Estimates, from a fitted model

Columns: ML-estimated energy gap [eV]; ML-estimated atomic volume [Å³]
Cu₂ZnSn₀.₉B₀.₁Se₄ = 1.08, 22.6
BaBi₀.₉Mo₀.₁IO₂ = 2.82, 24.7
Er2Mo4Cl2O13 = 3.19, 16.40
I4Pd(TeO3)4 = 1.76, 19.72
K₂Bi₈Se₃ = 0.38, 33.3
RbInGe0.2Sn1.8Te6 = 1.01, 37.0
CaBa₂O₅ = 3.83, 16.19
HfTeO = 1.23, 20.1
KYMo2O8 = 3.81, 14.64
W₃Zn₂O₈ = 1.81, 11.05
YAg₃Te₃ = 0.63, 26.8
Ge₀.₉₄Si₀.₀₆ = 0.78, 22.4
K₅Zn₄Sn₅H₄NO₁₇ = 3.33, 13.97
Cr₀.₀₉Y₂.₉₁GaS₆ = 2.44, 22.4
LiBaAs = 1.31, 26.9
Cs₂SnI₀.₉Br₅.₁ = 2.27, 37.4